BiMnPaO6 (P312), (11-22) surface, from the bulk band edges; ML-r²SCAN+U; ionization potential (IP): 6.10 eV
orthorhombic Ir₂PdCdO₆ (Cmmm, #65); ML-r2SCAN meta-GGA; K0: 215 GPa
LiTiNbO5 (I4/m); ML-HSE06, on the structure from r²SCAN; high-frequency dielectric constant (HSE06): 4.22
monoclinic GaMgSr₄ (C2/c, #15); ML-r2SCAN meta-GGA; estimated band gap: 0.00 eV
Ba3GaAlGe2 (Imm2); ML-r2SCAN meta-GGA; ρ(300 K): 104 uOhm cm
AlAs0.125P0.875/AlAs0.25P0.75 on GaAs(001); ML-HSE06+SOC (remark: this method failed a lab check); CBM of AlAs₀.₂₅P₀.₇₅ relative to AlAs₀.₁₂₅P₀.₈₇₅: 0.05 eV
hexagonal CuGe₅B₂Sb₂As₂ (P6₃, #173), S dopant on a Sb site (SSb); ML-r²SCAN with HSE06 band edges (remark: further charges may be stable); (1+/0) donor level above the valence band: 0.52 eV
Zr₂Cu/AlGaN₂(0001) Schottky junction; ML-r²SCAN with HSE06 band edges (remark: this method failed a lab check); electron Schottky barrier: 1.40 eV
Ba4PtP (P2/m); ML-r²SCAN+rVV10; K0: 13.8 GPa
tetragonal NbRhO₄ (I4₁md, #109); ML-HSE06 hybrid DFT; high-frequency dielectric constant: 6.82
Ba3Sr3In2Ga2As4P4 (C2/c), neutral P vacancy, P-rich; ML-r²SCAN+rVV10; E_f: 2.51 eV
monolayer PbI2 on VS2; ML-r²SCAN+rVV10 with HSE06 band edges (remark: this method failed a lab check); electron Schottky barrier: 1.37 eV
monoclinic ZnLi₂GeSe₄ (P2₁/c, #14), 300 K; ML-r2SCAN meta-GGA; κ_lat without phonon-isotope scattering: 3.8 W/(m K)
Au3Mn4Te6 (C2/m); ML-r2SCAN meta-GGA; K0: 42.7 GPa
4H-structured SiC(101̄0)/Cu₃Au(111) interface; ML-r²SCAN+rVV10 with HSE06 band edges; electron Schottky barrier: 1.79 eV
Ir3Se8 (R-3); ML-r2SCAN meta-GGA; ρ(300 K): 167 uOhm cm